# Machine-learning estimates for known or invented materials

1L BiOCl in contact with NiAl(110) by ML-r2SCAN+rVV10 => unrelaxed work of separation W$_{sep}$ 0.25 J m-2
MnBi$_{2}$Te$_{4}$ in bilayer form by ML-r2SCAN+rVV10 (remark: this method failed a lab check) => ideal work of separation 0.301 J m-2
amorphous Ga49In36Se15 oxide by ML-r2SCAN with HSE06's shift (remark: a learned potential made the glass; this method failed a lab check) => predicted optical band gap (Tauc) 2.98 eV
Rh$_{2}$Sb/Si(111) contact, with Mg segregated at the interface by ML-r2SCAN with HSE06 band edges (remark: this method failed a lab check) => electron barrier height 0.58 eV